Predictions of a model fitted to DFT for known or invented materials (not simulated directly):

SrIr2In5 in Immm by ML-r2SCAN meta-GGA → energy of the lowest-lying plasmon 12 eV
Ti2BiAs in P63/mmc by ML-r2SCAN meta-GGA → energy of the lowest-lying plasmon 18 eV
rhombohedral LaIrCuIn in R3m by ML-r2SCAN meta-GGA → energy of the lowest-lying plasmon 12 eV
ScAl4In3GaPd in I41/amd by ML-r2SCAN meta-GGA → energy of the lowest-lying plasmon 14 eV